Surrogate-model predictions

1. BaPd (010) (Cmcm) on top of TaN (10-10) (P-6m2): ML-predicted r²SCAN+rVV10 interfacial work of separation 1.54 J/m²
2. Nd₂O₃ (0001) (P-3m1) on top of BaO (100) (Fm-3m): ML-predicted r²SCAN+rVV10 interfacial work of separation 0.69 J/m²
3. TiAl(101) on VSi2(0001) (C40 structure): ML-predicted r²SCAN+rVV10 (remark: this method has passed no lab check, and failed one on pairs that react) interfacial work of separation 3.66 J/m²
4. interface between Ta (110) and CoSi₂ (111) (fluorite type): ML-predicted r²SCAN+rVV10 (remark: this method has passed no lab check, and failed one on pairs that react) interfacial work of separation 4.37 J/m²
5. BP (110) (F-43m) on top of Ag₂SiO₃ (010) (P2₁2₁2₁): ML-predicted r²SCAN+rVV10 interfacial work of separation 1.86 J/m²
6. Mo₃Ge (110) (Pm-3n) on top of BeTe (110) (F-43m): ML-predicted r²SCAN+rVV10 (remark: this method failed a lab check: work of separation) interfacial work of separation 2.13 J/m²
7. AgInSe₂ (101) (I-42d) on top of GaN (110) (F-43m): ML-predicted r²SCAN+rVV10 interfacial work of separation 0.85 J/m²
8. Pm-3m Ba3SnO(100) on Pnma YCrO3(001): ML-predicted r²SCAN+rVV10 (remark: this method failed a lab check: work of separation) interfacial work of separation 1.55 J/m²
9. Im-3m Fe(100) on Pnma BaCl2(100): ML-predicted r²SCAN+rVV10 (remark: this method failed a lab check: work of separation) interfacial work of separation 0.53 J/m²
10. Ag (110) (Fm-3m) on top of AgCl (100) (Fm-3m): ML-predicted r²SCAN+rVV10 (remark: this method failed a lab check: work of separation) interfacial work of separation 1.15 J/m²
11. YPt₂ (110) (Fd-3m) on top of Nb₃Pt (100) (Pm-3n): ML-predicted r²SCAN+rVV10 interfacial work of separation 4.1 J/m²
12. LuPd (110) (Pm-3m) on top of ScNiSb (110) (F-43m): ML-predicted r²SCAN+rVV10 (remark: this method failed a lab check: work of separation) interfacial work of separation 2.37 J/m²